crystal	space group	theory	result
CsUF8	P4/nmm	ML-r2SCAN with spin–orbit coupling	r2SCAN gap with the coupling 1.97 eV
O₂₄Ru₇Sr₉	R-3	ML-r2SCAN meta-GGA	density 6.02 g/cm³